# Learned estimates of DFT results for materials that may not exist

Calculations on the cubic Ca₄TiSiO₈ (310) surface (F4̄3m) with ML-r²SCAN yield an ionization energy of 4.59 eV.
Calculations on the orthorhombic Ca₂PdO₄ (041) surface (Pbam) with ML-r²SCAN yield an ionization energy of 4.21 eV.
Calculations on the hexagonal LuSrO₃ (112̄0) surface (P6₃cm) with ML-r2SCAN+U yield an ionization energy of 4.12 eV.
Calculations on the (310) surface of FrAgF4 (Immm) with ML-r2SCAN+rVV10 yield an ionization energy of 7.87 eV.